# ML estimates for materials that may not exist

SrxCa1−xTiO3 (x = 0.5)/BiScO3 heterojunction on a (001) BiScO3 substrate | an ML model of a dielectric-dependent hybrid with spin–orbit coupling (remark: this method failed a lab check) | VBO (first layer − the second layer): -0.5 eV